The ML-estimated Debye temperature of monoclinic Ga4GeS7 (Pc) is close to 284 K. The ML-estimated Debye temperature of GdCrAs3 is close to 300 K. The ML-estimated Debye temperature of LuPtAs2 is close to 209 K. The ML-estimated Debye temperature of Sr4Y3O10 is close to 428 K. The ML-estimated Debye temperature of LaAg2B2 is close to 341 K.